# Properties predicted by machine learning for real and hypothetical materials (not first-principles results)

With ML-r²SCAN+rVV10, we obtain for Rb3InS2 in C2/m a binding energy per atom relative to free atoms (SOC included) of 2.90 eV per atom.